According to ML-DFT-r2SCAN, amorphous Hf78In14Ta8 oxide (remark: a learned potential made the glass) has an ε$_{s}$ of 18.9.
At the ML-DFT-r2SCAN level, amorphous Si60Ir20Zr20 oxide (remark: a learned potential made the glass) shows an ε$_{s}$ of 7.04.
According to ML-DFT-r2SCAN, amorphous Zn56Sn34Sb6Ge4 oxide (remark: a learned potential made the glass) has an ε$_{s}$ of 14.3.
At the ML-DFT-r2SCAN level, amorphous Hf78Fe22 oxide (remark: a learned potential made the glass) shows an ε$_{s}$ of 18.8.